Output of a DFT surrogate for materials that may not exist:

## monoclinic Ba<sub>4</sub>GaTaO<sub>8</sub> (No. 14)
ML-DFT-HSE06 results
estimated minimum direct energy gap: 5.26 eV

## monoclinic Li<sub>5</sub>Mg<sub>2</sub>MnO<sub>10</sub> (No. 8)
ML-DFT-r2SCAN results
estimated minimum direct energy gap: 0.55 eV

## monoclinic KFeSO<sub>4</sub> (No. 14)
ML-DFT-HSE06 results
estimated minimum direct energy gap: 3.75 eV

## orthorhombic Ca<sub>2</sub>TiO<sub>4</sub> (No. 64)
ML-DFT-r2SCAN results
estimated minimum direct energy gap: 2.91 eV

## rhombohedral Y<sub>4</sub>Si<sub>2</sub>WCl<sub>6</sub> (No. 166)
ML-DFT-HSE06 results
estimated minimum direct energy gap: 0.83 eV

## cubic Sr<sub>3</sub>ZnSe<sub>4</sub> (No. 215)
ML-r2SCAN+rVV10 results
estimated minimum direct energy gap: 2.22 eV

## monoclinic Pd<sub>2</sub>SiS<sub>4</sub> (No. 14)
ML-DFT-HSE06 results
estimated minimum direct energy gap: 2.40 eV

## tetragonal HgY<sub>2</sub>GeTe<sub>4</sub> (No. 121)
ML-DFT-r2SCAN results
estimated minimum direct energy gap: 0.92 eV

## orthorhombic Ba<sub>3</sub>TaAs<sub>3</sub>O (No. 62)
ML-DFT-r2SCAN results
estimated minimum direct energy gap: 1.42 eV

## orthorhombic CsKC<sub>2</sub>O<sub>4</sub> (No. 26)
ML-DFT-HSE06 results
estimated minimum direct energy gap: 5.39 eV

## monoclinic In<sub>3</sub>PS<sub>3</sub> (No. 8)
ML-DFT-HSE06 results
estimated minimum direct energy gap: 1.67 eV

## monoclinic MnPbO<sub>4</sub> (No. 12)
ML-DFT-HSE06 results
estimated minimum direct energy gap: 2.35 eV